Crystal & Theory & Remark & p-SBH [eV] \\
\hline
ErAu$_2$ deposited on Ge (110) & ML-r2SCAN with HSE06 band edges & this method failed a lab check; 4f levels left out & 0.14 \\
YIn on Si(111), with segregated In & ML-r2SCAN with HSE06 band edges & this method failed a lab check & 0.74 \\
V3Sb on Ga2AsP(001) & ML-r2SCAN with HSE06 band edges & this method failed a lab check & 0.75 \\
HfNi2Si2 on c-BN(110) & ML-r2SCAN with HSE06 band edges & this method failed a lab check & 2.92 \\
MgIn deposited on 6H-SiC (0001) & ML-r2SCAN with HSE06 band edges & this method failed a lab check & 1.82 \\
ScRu on O-terminated diamond(110) & ML-r2SCAN with HSE06 band edges & this method failed a lab check & 1.72 \\
Sc$_5$Si$_3$ deposited on GaN (10-10) & ML-r2SCAN with HSE06 band edges & this method failed a lab check & 2.39 \\
Co2Si on Si(111) & ML-r2SCAN with HSE06 band edges & this method failed a lab check & 0.58 \\
IrO$_2$ deposited on 4H-SiC (0001) & ML-r2SCAN with HSE06 band edges & this method failed a lab check & 1.31 \\
TaV$_2$ deposited on Si (110), with segregated Ba & ML-r2SCAN with HSE06 band edges & this method failed a lab check & 0.77 \\
Ta$_2$B deposited on ZnO (0001) & ML-r2SCAN with HSE06 band edges & this method failed a lab check & 3.19 \\
ScP deposited on Ga$_2$AsSb (001) & ML-r2SCAN with HSE06 band edges & this method failed a lab check & 0.25 \\
Ca5Au2 on H-terminated diamond(111) & ML-r2SCAN with HSE06 band edges & this method failed a lab check & 1.50 \\
Ni$_3$Ge deposited on AlSb (110) & ML-r2SCAN with HSE06 band edges & this method failed a lab check & 0.69 \\
Mo deposited on GaN (0001) & ML-r2SCAN with HSE06 band edges & this method failed a lab check & 2.33 \\
NiAs on F-terminated diamond(110) & ML-r2SCAN with HSE06 band edges & this method failed a lab check & 4.23 \\
TiAl$_2$ deposited on AlGaAs$_2$ (001) & ML-r2SCAN with HSE06 band edges & this method failed a lab check & 0.96 \\
Mg2Er on AlAs(001) & ML-r2SCAN with HSE06 band edges & this method failed a lab check; 4f levels left out & 1.55 \\
Sc3FeC4 on O-terminated diamond(001) & ML-r2SCAN with HSE06 band edges & this method failed a lab check & 1.85 \\
ZrOs deposited on Ge (100) & ML-r2SCAN with HSE06 band edges & this method failed a lab check & 0.24 \\
Cr on Si(110), with segregated Mg & ML-r2SCAN with HSE06 band edges & this method failed a lab check & 0.75 \\
TiIr on InGaP2(001) & ML-r2SCAN with HSE06 band edges & this method failed a lab check & 1.06 \\
Ti$_3$Sb deposited on ZnSe (001) & ML-r2SCAN with HSE06 band edges & this method failed a lab check & 1.35 \\
TaPt$_3$ deposited on GaN (000-1) & ML-r2SCAN with HSE06 band edges & this method failed a lab check & 1.99 \\